Surrogate-model predictions for possibly hypothetical materials (not calculations):

Compound, Space group, System, Method, Surface energy [J/m2]
SrNi5, P6/mmm, (0001) surface, ML-r2SCAN, 1.7